Estimated by a model fitted to DFT

Crystal  Symmetry  Case  Method  Result
tetragonal rutile SnO2  -  B in place of one Sn atom next to a H_i interstitial  surrogate HSE06  binding energy, neutral complex from neutral partners 3.31 eV
α-Al2O3  R-3c  substitutional N on the O site in the first coordination shell of one Sn atom in place of a host Al atom  estimated HSE06  pair binding energy (N_O(-1) + Sn_Al(-1) → N_O–Sn_Al(-2)) -0.38 eV